ML-DFT-r2SCAN predicts that MnBiP (Cmmm) has a ħω_p of 4.54 eV.
ML-DFT-r2SCAN gives SrLaPt2In4 (Amm2) a ħω_p of 3.68 eV.
ML-DFT-r2SCAN predicts that Lu5SiGe2N (P63/mcm) has a ħω_p of 1.96 eV.
ML-DFT-r2SCAN gives Ni3Co2Zn (P-6m2) a ħω_p of 6.03 eV.